Machine-learning estimates, not calculations

Crystal  Method  Remark  Work of separation [J/m²]
cubic TaN(100) grown on PtAs₂(100)  estimated r2SCAN+rVV10  this method failed a lab check: work of separation  2.5
Os(0001) grown on Pt₃Ge(112)  estimated r2SCAN+rVV10  -  4.1
Fm-3m Ac(100) on P-4m2 InGaAs2(112) [zincblende (110)]  estimated r2SCAN+rVV10  this method failed a lab check: work of separation  1.73
CoAl₂O₄(100) grown on ZnSiAs₂(100)  estimated r2SCAN+rVV10  -  1.4